ML-r²SCAN and r²SCAN+rVV10 gives C$_{11}$H$_{11}$ClN$_{2}$O$_{6}$S (No. 2) an electronic dielectric constant of 3.0.

ML-r2SCAN gives glassy La$_{2}$O$_{3}$-doped SiO$_{2}$ (23.5 mol% La$_{2}$O$_{3}$) (remark: a learned potential made the glass) a formation energy per atom (ΔE$_{f}$) of -3.2 eV atom⁻¹.

ML-r²SCAN+rVV10 predicts that the (2 0 1) facet of La$_{2}$Sn intermetallic (No. 62) has a surface energy per unit area of 1.0 J/m2.

ML-r2SCAN predicts that the (0 1 0) facet of La$_{6}$TiAl$_{3}$ZnW$_{3}$N$_{17}$ (No. 2) (from the bulk band edges) has an ionisation energy of 4.7 eV.

ML-r2SCAN gives Tl in hcp Co at 800 K a free energy of solute segregation to grain boundaries of -0.8 eV.

ML-r²SCAN+rVV10 with HSE06 band edges gives the Mg$_{2}$SiO$_{4}$(100)–Zr(0001) interface a Schottky barrier to the conduction band of 2.2 eV.

ML-r²SCAN+rVV10 with HSE06 band edges gives monolayer SnO in contact with Au(110) (remark: this method failed a lab check) a Schottky barrier to the conduction band of 1.6 eV.

ML-r²SCAN and HSE06 predicts that MnFeBr3F3 (C2/c) has an electronic dielectric constant of 4.4.

ML-r²SCAN with HSE06 band edges predicts that PdCu on InAs(001) (remark: this method failed a lab check) has a Schottky barrier to the conduction band of -0.3 eV.

ML-HSE06 gives N on Te's site in Cd2TeSe (R3m) (remark: further charges may be stable) a (0/1-) thermodynamic transition level above the valence band edge of 0.0 eV.

ML-r²SCAN+rVV10 with HSE06 band edges gives interstitial tellurium in CaLaAsTe (No. 160) (in the growth regime where the defect forms most readily) (remark: further charges may be stable) a defect formation energy at mid-gap of 2.7 eV.

ML-r2SCAN predicts that the neutral nitrogen vacancy in Ca$_{3}$SiGe$_{9}$HN$_{15}$ (No. 8) (N-rich) has a formation enthalpy of 2.0 eV.

ML-r2SCAN gives MnTiN2 (P2/c) a modulus of elasticity in shear of 124 GPa.

ML-r2SCAN predicts that AgPd$_{3}$O$_{6}$ (silver palladium oxide) (No. 65) has a modulus of elasticity in shear of 56 GPa.

ML-r2SCAN gives In$_{3}$Sn$_{2}$Ru$_{6}$W intermetallic (No. 156) a ΔE$_{f}$ of 0.0 eV atom⁻¹.

ML-r2SCAN gives the (0 0 1) facet of Ru$_{4}$Zn$_{3}$Si (ruthenium zinc silicide) (No. 123) a surface energy per unit area of 2.1 J/m2.

ML-r2SCAN predicts that the neutral nitrogen vacancy in YTi$_{3}$N$_{4}$ (yttrium titanium nitride) (No. 65) (N-rich) has a formation enthalpy of 3.1 eV.

ML-r²SCAN with HSE06 band edges predicts that TiB on 4H-SiC(0001) (remark: this method failed a lab check) has a Schottky barrier to the conduction band of 1.0 eV.

ML-r2SCAN predicts that the (0 0 1) facet of CaMgGe (calcium magnesium germanide) (No. 62) (from the bulk band edges) has an ionisation energy of 2.4 eV.

ML-r²SCAN+rVV10 gives In$_{7}$AlP$_{8}$ (indium aluminum phosphide) (No. 216) (remark: without LO-TO splitting) a highest phonon wavenumber at q = 0 (without LO–TO splitting) of 385 cm^-1.

ML-HSE06 + SOC predicts that In0.1875Al0.125Ga0.6875As/AlP on In0.5Ga0.5As(110) (remark: this method failed a lab check) has an E$_{v}$(In$_{0.1875}$Al$_{0.125}$Ga$_{0.6875}$As) - E$_{v}$(AlP) of 0.7 eV.

ML-r²SCAN with HSE06 band edges gives the oxygen vacancy in Tl$_{2}$CdGeO$_{4}$ (No. 31) (in the growth regime where the defect forms most readily) (remark: further charges may be stable) a defect formation energy at mid-gap of 0.7 eV.

an ML model of a dielectric-dependent hybrid + SOC predicts that the junction between β-Al$_{0.75}$In$_{0.5}$Ga$_{0.75}$O$_{3}$ and β-AlGaO$_{3}$ grown on β-Ga$_{2}$O$_{3}$(010) (remark: this method failed a lab check) has an E$_{c}$(β-AlGaO$_{3}$) - E$_{c}$(β-Al$_{0.75}$In$_{0.5}$Ga$_{0.75}$O$_{3}$) of 1.1 eV.

ML-RPBE gives the (1 0 0) facet of Pb$_{2}$CdTeO$_{6}$ (No. 14) a ΔE_CO* (RPBE) of -0.2 eV.